# ML estimates

Au2Co3Ta2 (space group R-3m) by ML-DFT-r2SCAN → cell volume per atom 14.8 A^3/atom
AuCu3Zn8 (space group C2/m) by ML-DFT-r2SCAN → interband ε_2 at 1.5 eV 18.3
Ca9Ge4O (space group I4/m) by ML-DFT-r2SCAN → wavenumber of the highest-lying longitudinal polar phonon 357 cm-1
Sn5O2(NO4)2 (space group P-1) by ML-DFT-r2SCAN → estimated bandgap volume deformation potential α_V 4.20 eV